Estimates for ideal, clean interfaces

crystal  functional  remark  work of separation [J/m²]
P4₂/mmc PtS(110) deposited on R-3m RbSmO₂(0001)  ML-predicted r2SCAN+rVV10  -  0.7
I4/mmm VNi3(112) on Pbcm TlF(001)  ML-predicted r2SCAN+rVV10  this method failed a lab check: work of separation  1.1
P-3m1 PtTe₂(0001) deposited on P6₃/mmc Ru(0001)  ML-predicted r2SCAN+rVV10  -  2.1
P4/nmm CaHBr(001) deposited on P-3m1 SnS₂(0001)  ML-predicted r2SCAN+rVV10  -  0.2
P4₂/mnm RuO₂(100) deposited on P6₃/mmc Nb₂GaC(0001)  ML-predicted r2SCAN+rVV10  -  5
P6/mmm FeSn(0001) deposited on P4₂/mnm RuO₂(101)  ML-predicted r2SCAN+rVV10  -  3.4
Ag(111)/Ca-terminated CaZrO₃(010) stack  ML-predicted r2SCAN+rVV10  this method failed a lab check: a work of adhesion's change between two substrates  0.8
I-42d AgGaSe₂(110) deposited on P2₁/c As₂S₃(010)  ML-predicted r2SCAN+rVV10  -  0.3
Sr(001)/B-terminated ScB₂(0001) stack  ML-predicted r2SCAN+rVV10  this method has passed no lab check, and failed one on pairs that react  2.9
Pm-3m RuAl(100) on P21/m ZrTe3(001)  ML-predicted r2SCAN+rVV10  -  3
Fd-3m YPt₂(110) deposited on Pna2₁ CdP₂(110)  ML-predicted r2SCAN+rVV10  this method failed a lab check: work of separation  1.8
Fm-3m Cu(110) deposited on R-3m RbLaO₂(0001)  ML-predicted r2SCAN+rVV10  this method failed a lab check: work of separation  0.4
Pm-3m AuZn(100) deposited on R3m MoS₂(0001)  ML-predicted r2SCAN+rVV10  this method failed a lab check: work of separation  0.9
La(111) on MoB2(01−12) (rhombohedral MoB2 structure)  ML-predicted r2SCAN+rVV10  this method has passed no lab check, and failed one on pairs that react  3.2
P6₃/mmc Co(10-10) deposited on P2₁/m Ir₄Si₅(001)  ML-predicted r2SCAN+rVV10  -  4
Pnnm Zr2Se(100) on Pnma GdAlO3(100)  ML-predicted r2SCAN+rVV10  this method failed a lab check: work of separation  1.3